{"formula": "glassy indium aluminum tungsten zinc oxide (Al/(In+Al+W+Zn) = 0.32, W/(In+Al+W+Zn) = 0.14, Zn/(In+Al+W+Zn) = 0.08)", "xc": "ML-r2SCAN with HSE06's shift", "remark": "a learned potential made the glass; this method failed a lab check", "predicted Tauc gap energy ET [eV]": 3.67}
{"formula": "glassy Te-Si (15 at.% Si, balance Te)", "xc": "ML-r2SCAN+rVV10", "remark": "a learned potential made the glass", "formation energy relative to the pure elements [eV per atom]": 0.08}
{"formula": "Y4NbGa3Co3Rh", "sg": "Pmmm", "case": "(001) surface", "xc": "ML-DFT (r2SCAN)", "electron work function [eV]": 2.83}
{"formula": "monoclinic Ba₂AuSb₂", "sg": "C2/m", "xc": "ML-DFT (r2SCAN)", "ħω_p [eV]": 0.62}